Machine-learning estimates, not calculations

{"compound": "Ag(110)/Pd(100) stack", "method": "surrogate r2SCAN+rVV10", "interfacial work of separation [J/m^2]": 3.14}
{"compound": "Cu(001) in contact with IrO2(100)", "method": "surrogate r2SCAN+rVV10", "remark": "this method has passed no lab check, and failed one on pairs that react", "interfacial work of separation [J/m^2]": 2.64}
{"compound": "P-6m2 GaSe(0001) on Ibam Ba2ZnAs2(110)", "method": "surrogate r2SCAN+rVV10", "interfacial work of separation [J/m^2]": 0.39}
{"compound": "AuSn(0001)/rhombohedral GeTe(11-20) stack", "method": "surrogate r2SCAN+rVV10", "remark": "this method failed a lab check: work of separation", "interfacial work of separation [J/m^2]": 1.08}
{"compound": "AlGa3N4(010) [wurtzite (11-20)]/Ba2MgWO6(111) stack", "method": "surrogate r2SCAN+rVV10", "interfacial work of separation [J/m^2]": 1.27}
{"compound": "Pm-3m ScAl3(100) on P-6m2 MoC(10-10)", "method": "surrogate r2SCAN+rVV10", "interfacial work of separation [J/m^2]": 4.36}
{"compound": "Sb2Te3(0001)/hexagonal CdSe(10-10) stack", "method": "surrogate r2SCAN+rVV10", "interfacial work of separation [J/m^2]": 0.34}
{"compound": "Rh(001) on Cu2O(111) (cuprite structure)", "method": "surrogate r2SCAN+rVV10", "remark": "this method failed a lab check: a work of adhesion's change between two substrates", "interfacial work of separation [J/m^2]": 2.62}
{"compound": "I4/mcm Ta2B(001) on Fm-3m Al(110)", "method": "surrogate r2SCAN+rVV10", "interfacial work of separation [J/m^2]": 3.64}
{"compound": "I4/mcm TiSb2(112) on P212121 BaSiO3(001)", "method": "surrogate r2SCAN+rVV10", "remark": "this method failed a lab check: work of separation", "interfacial work of separation [J/m^2]": 1.2}
{"compound": "Cr3Si(100)/Cu(111) stack", "method": "surrogate r2SCAN+rVV10", "interfacial work of separation [J/m^2]": 3.72}
{"compound": "PtCoO2(0001)/cubic CuI(110) stack", "method": "surrogate r2SCAN+rVV10", "remark": "this method failed a lab check: work of separation", "interfacial work of separation [J/m^2]": 2.24}
{"compound": "C2/m TiO(201) on Fm-3m NaCl(100)", "method": "surrogate r2SCAN+rVV10", "remark": "this method failed a lab check: work of separation", "interfacial work of separation [J/m^2]": 0.71}
{"compound": "BaMg2P2(0001)/hexagonal Si3N4(10-10) stack", "method": "surrogate r2SCAN+rVV10", "interfacial work of separation [J/m^2]": 2.29}
{"compound": "hexagonal YSi2(10-10)/YPt3(100) stack", "method": "surrogate r2SCAN+rVV10", "interfacial work of separation [J/m^2]": 5.31}
{"compound": "Pd(001) in contact with C49-type TiSi2(001)", "method": "surrogate r2SCAN+rVV10", "remark": "this method has passed no lab check, and failed one on pairs that react", "interfacial work of separation [J/m^2]": 4.7}
{"compound": "Sc3InN(111)/Nb3Ge(111) stack", "method": "surrogate r2SCAN+rVV10", "interfacial work of separation [J/m^2]": 2.89}
{"compound": "Mo5Si3(101)/SrMg2Bi2(0001) stack", "method": "surrogate r2SCAN+rVV10", "remark": "this method failed a lab check: work of separation", "interfacial work of separation [J/m^2]": 1.69}
{"compound": "WTe2(001)/Pb3O4(110) stack", "method": "surrogate r2SCAN+rVV10", "remark": "this method failed a lab check: work of separation", "interfacial work of separation [J/m^2]": 0.33}
{"compound": "Ge2As2Te5(0001)/hexagonal MoTe2(0001) stack", "method": "surrogate r2SCAN+rVV10", "interfacial work of separation [J/m^2]": 0.27}
{"compound": "P4/mbm Hf3Si2(110) on Pnma Sr3GeO(100)", "method": "surrogate r2SCAN+rVV10", "remark": "this method failed a lab check: work of separation", "interfacial work of separation [J/m^2]": 1.77}
{"compound": "NbRu(110)/ZnAl2Se4(100) stack", "method": "surrogate r2SCAN+rVV10", "remark": "this method failed a lab check: work of separation", "interfacial work of separation [J/m^2]": 1.87}
{"compound": "TaN(11-20) (P-62m)/TaTe4(100) stack", "method": "surrogate r2SCAN+rVV10", "interfacial work of separation [J/m^2]": 0.44}
{"compound": "K(100)/Os(10-11) stack", "method": "surrogate r2SCAN+rVV10", "interfacial work of separation [J/m^2]": 1.36}
{"compound": "BeO(11-20)/HoNiSb(110) stack", "method": "surrogate r2SCAN+rVV10", "interfacial work of separation [J/m^2]": 0.74}
{"compound": "Nb3Te(110)/hexagonal NbN(10-10) stack", "method": "surrogate r2SCAN+rVV10", "interfacial work of separation [J/m^2]": 3.71}
{"compound": "P4mm BaTiO3(110) on Pnma SrZrO3(001)", "method": "surrogate r2SCAN+rVV10", "interfacial work of separation [J/m^2]": 2.84}
{"compound": "Pd(111)/TaVO5(101) stack", "method": "surrogate r2SCAN+rVV10", "remark": "this method failed a lab check: work of separation", "interfacial work of separation [J/m^2]": 0.75}
{"compound": "MnPd(110)/Ga(001) stack", "method": "surrogate r2SCAN+rVV10", "interfacial work of separation [J/m^2]": 2.65}
{"compound": "Fm-3m Ir(100) on Aem2 Bi2TeO5(100)", "method": "surrogate r2SCAN+rVV10", "remark": "this method failed a lab check: work of separation", "interfacial work of separation [J/m^2]": 1.36}
{"compound": "P63/mmc TiSe(10-10) on Pm-3n Nb3Sn(110)", "method": "surrogate r2SCAN+rVV10", "interfacial work of separation [J/m^2]": 2.79}
{"compound": "LiZnP(110)/SrTiO3(110) stack", "method": "surrogate r2SCAN+rVV10", "interfacial work of separation [J/m^2]": 1.36}